At the ML-HSE level, GdMo16O44 [P1] shows a clamped-ion dielectric permittivity ε(∞) of 5.17.
According to ML-r²SCAN with HSE06 band edges, Sr5Si3 on GaN(0001) (remark: this method failed a lab check) has an electron Schottky barrier of 0.52 eV.
According to ML-r²SCAN, LiIn3P2S2 [Fmm2] has a mean κ_lat at room temperature with no phonon–isotope scattering (r2SCAN phonon BTE) of 10.7 W/m·K.
According to ML-r²SCAN+rVV10 with HSE06 band edges, CuZn (110) on top of SrO-terminated SrTiO3 (001) (cubic perovskite type) has an electron Schottky barrier of 1.07 eV.
At the ML-r²SCAN level, Hf2Zn3Cd3Ge2Pd14 [Cmce] shows an estimated energy band gap of 0.00 eV.
According to ML-r²SCAN+rVV10, a (001) slab of GeGa3As2Se2 [P-4m2] has a surface energy of 0.21 J/m^2.
According to ML-r²SCAN+rVV10, Na2NpPuTe4 [P2/m] has an electron effective mass of 10.7 m_e.
According to ML-r²SCAN+U+rVV10, a (100) slab of BeMnO2 [Pca2_1] has an IP of 4.75 eV.
According to ML-r²SCAN, TaBe22 [Fd-3m] has a plasma frequency ω_p of 4.02 eV.
At the ML-r²SCAN+rVV10 level, amorphous In56Sn32W12 oxide (remark: a learned potential made the glass) shows a density of 6.84 g/cm³.
At the ML-r²SCAN level, Mg4NbZn12Sn [P6/mmm] shows a shear modulus of 38.1 GPa.
At the ML-r²SCAN+rVV10 level, Rb2MoTe2S [P-1] shows a valence-band hole effective mass of 3.10 m_e.
According to ML-r²SCAN+rVV10 with HSE06 band edges, Cd (0001) on top of MgAl2O4 (001) (spinel type) has an electron Schottky barrier of 3.00 eV.
According to ML-r²SCAN+rVV10, C6H7BrO4 [P-1] has an electron effective mass of 6.3 m_e.
At the ML model of the study of adsorption in HSE06 (starting from r²SCAN's structures) level, a (100) slab of La4Rh2Cu [Cm] shows a HSE06 ΔE_ads(S) of -3.28 eV.
According to an ML model of a dielectric-dependent hybrid+SOC, β-Al1.25Ga0.75O3/β-Al0.5In0.25Ga1.25O3 on β-AlGaO3(−201) (remark: this method failed a lab check) has a VBM of β-Al1.25Ga0.75O3 relative to β-Al0.5In0.25Ga1.25O3 of -0.52 eV.
According to ML-r²SCAN, a (10-2) slab of Rb3BO3 (rubidium orthoborate) [P2_1/c] has an IP of 2.37 eV.
According to ML-r²SCAN, a neutral vacant nitrogen site in Li28Ti17N32 [Cm] (in the nitrogen-rich limit) has a defect formation energy of 2.84 eV.
According to ML-r²SCAN with HSE06 band edges, lithium substituting for strontium in Sr3Ca3MoWN8 [P2_1] (Δμ at the growth limit of lowest defect ΔH_f) (remark: further charges may be stable) has a defect formation enthalpy with the Fermi energy at midgap of 1.33 eV.
At the ML model of the study of a defect (r²SCAN+rVV10, against HSE06's band edges) level, the hydrogen interstitial in ordered In0.125Ga0.875As [Pmn2_1] (remark: further charges may be stable) shows a mid-gap defect formation energy in the most favourable chemical-potential limit of 2.06 eV.
At the ML-r²SCAN level, WRe2N3 [P4/mmm] shows a bulk modulus of 367 GPa.
According to ML-r²SCAN+rVV10, amorphous indium-silver-germanium (76 at.% In, 20 at.% Ag and 4 at.% Ge) (remark: a learned potential made the glass) has a ΔE_form of 0.01 eV atom⁻¹.
According to ML-r²SCAN+rVV10, amorphous La27.5Hf8.9Zn2.3O61.3 (remark: a learned potential made the glass) has a ΔE_form of -3.63 eV atom⁻¹.
According to ML-r²SCAN, Ca2RhO2(BO3) [Pbam] has a valence-band hole effective mass of 2.87 m_e.